Crystal & Functional & Remark & Electron barrier [eV] \\
\hline
monolayer PdS2 on TaN(110) & ML-r2SCAN+rVV10 with HSE06 band edges & this method failed a lab check & 1.17 \\
cobalt(10-10)/antimonene monolayer junction & ML-r2SCAN+rVV10 with HSE06 band edges & this method failed a lab check & 0.90 \\
monolayer GaSe on ZrTe2 & ML-r2SCAN+rVV10 with HSE06 band edges & this method failed a lab check & 1.62 \\
thallium(0001)/MoSSe monolayer (S side down) junction & ML-r2SCAN+rVV10 with HSE06 band edges & this method failed a lab check & 0.17 \\
cobalt(10-10)/zirconium diselenide monolayer junction & ML-r2SCAN+rVV10 with HSE06 band edges & this method failed a lab check & 0.30 \\
platinum(110)/indium monoselenide monolayer junction & ML-r2SCAN+rVV10 with HSE06 band edges & this method failed a lab check & 0.59 \\
monolayer HfSe2 on ZrTe2 & ML-r2SCAN+rVV10 with HSE06 band edges & this method failed a lab check & 0.31 \\
niobium nitride (100)/tungsten disulfide monolayer junction & ML-r2SCAN+rVV10 with HSE06 band edges & this method failed a lab check & 0.24 \\
molybdenum(100)/WSi2N4 monolayer junction & ML-r2SCAN+rVV10 with HSE06 band edges & this method failed a lab check & 0.28 \\
molybdenum(111)/palladium disulfide monolayer junction & ML-r2SCAN+rVV10 with HSE06 band edges & this method failed a lab check & 1.27 \\
monolayer arsenene on CoSi2(111) & ML-r2SCAN+rVV10 with HSE06 band edges & this method failed a lab check & 0.83 \\
tantalum disulfide/phosphorene monolayer junction & ML-r2SCAN+rVV10 with HSE06 band edges & this method failed a lab check & 1.36 \\
PdBi2/palladium diselenide monolayer junction & ML-r2SCAN+rVV10 with HSE06 band edges & this method failed a lab check & 0.62 \\
niobium nitride (100)/bismuth selenide monolayer junction & ML-r2SCAN+rVV10 with HSE06 band edges & this method failed a lab check & -0.86 \\
ruthenium(10-10)/bismuth oxychloride monolayer junction & ML-r2SCAN+rVV10 with HSE06 band edges & this method failed a lab check & -0.29 \\
titanium(10-10)/indium monoselenide monolayer junction & ML-r2SCAN+rVV10 with HSE06 band edges & this method failed a lab check & 0.93 \\
niobium disulfide/zirconium triselenide monolayer junction & ML-r2SCAN+rVV10 with HSE06 band edges & this method failed a lab check & 1.13 \\
vanadium disulfide/bismuth oxyiodide monolayer junction & ML-r2SCAN+rVV10 with HSE06 band edges & this method failed a lab check & 0.79 \\
zirconium silicon selenide/hafnium disulfide monolayer junction & ML-r2SCAN+rVV10 with HSE06 band edges & this method failed a lab check & 0.29 \\
cobalt disilicide (110)/platinum ditelluride monolayer junction & ML-r2SCAN+rVV10 with HSE06 band edges & this method failed a lab check & 0.89 \\
graphite/tin monoxide monolayer junction & ML-r2SCAN+rVV10 with HSE06 band edges & this method failed a lab check & 2.38 \\
hafnium ditelluride/arsenene monolayer junction & ML-r2SCAN+rVV10 with HSE06 band edges & this method failed a lab check & 1.27 \\
vanadium nitride (100)/MoSSe monolayer (S side down) junction & ML-r2SCAN+rVV10 with HSE06 band edges & this method failed a lab check & 0.20 \\
nickel monoaluminide (110)/bismuth selenide monolayer junction & ML-r2SCAN+rVV10 with HSE06 band edges & this method failed a lab check & -0.71 \\